Estimates, from a fitted model

# ML-estimated enthalpy of formation ΔH_f [eV/atom]; ML-estimated rigidity [GPa]; ML-estimated Debye temperature [K]; ML-estimated melting point [kelvin]
Si$_{2}$VGa: -0.27 83 526 1300
LiGe6Pd6: -0.48 39.9 280 1100
ZrHg3GeS7: -0.65 19.5 201 1100
Ca$_{0.7}$Cd$_{0.3}$AlSiO$_{4}$F: -3.34 67 615 1700
Pt$_{5}$Si$_{3}$: -0.64 68 279 1600
InS$_{0.5}$Se$_{0.5}$I: -0.65 9.8 139 910
FeOI: -1.05 19.6 211 1100
Mg$_{3}$BeH$_{8}$: -0.18 30.2 680 830
La2Mg: -0.10 15.3 175 980
BrH$_{4}$Al(SO$_{4}$)$_{2}$ (P321): -1.57 16.6 352 590
CaSc$_{2}$: -0.04 19.7 299 1300
Cd$_{2}$Zr: -0.22 42.0 245 1300
CaMn$_{3}$F$_{8}$: -3.26 31.1 407 1300
Ca2GdTaO6 (P21/c): -3.49 79 457 2500
As6Sn2: -0.03 24.5 229 800
YSbH$_{8}$ (P2$_{1}$/m): -0.07 13.6 279 510
CdSn: -0.01 8.7 132 460
FeI$_{3}$: -0.30 7.8 120 620
MnFCu: -1.31 39.3 352 1200
Ag$_{2}$TeO$_{4}$: -0.75 17.0 210 980
Ti$_{8}$Mn$_{21}$: -0.27 80 445 1600
La$_{2}$VFeO$_{7}$: -3.01 50 398 1800
Mn0.8O0.2N0.97: -0.43 62 508 1400
Te$_{5}$Bi$_{3}$: -0.16 18.0 162 860